Values estimated by a neural network for known or invented materials (not calculations).

CaFe2Si4O12 (C2); ML-r2SCAN+U; shear modulus: 69 GPa
InGaSn2S5 (Cmc21); ML-HSE06; estimated band gap: 1.71 eV
(213)-oriented CaNb2Al4 surface (I4/mmm); ML-r²SCAN; work function: 3.67 eV
PbDyBi3Si3O13 (P-1); ML-r²SCAN; bulk modulus: 70 GPa
(001)-oriented ScTi2Mn surface (P4/mmm); ML-r²SCAN; work function: 2.97 eV
(100)-oriented KTbMgTe3 surface (P-1); ML-r2SCAN+rVV10 (remark: 4f levels left out); ionization potential: 4.78 eV
RuRh4Ga5 (P4/mmm), Rh and Ga on each other's sites, charge: 0; ML-r²SCAN; energy to exchange two nearby atoms: 2.17 eV
(001)-oriented TlCuO surface (I-4m2), from the bulk band edges; ML-HSE06; ionization potential: 4.45 eV
Th4PoTe3Se3S (Imma), 300 K; ML-r²SCAN; isotopically pure lattice thermal conductivity: 1.70 W/(m K)
non-crystalline silicon yttrium oxynitride (Si0.87Y0.13O1.222N0.475); ML-r²SCAN (remark: a learned potential made the glass); static dielectric constant: 6.81
(21-31)-oriented ScHf2Zr surface (R3m); ML-r²SCAN; work function: 3.54 eV
As3CoIn (Fmmm); ML-r²SCAN; formation energy: -0.06 eV/atom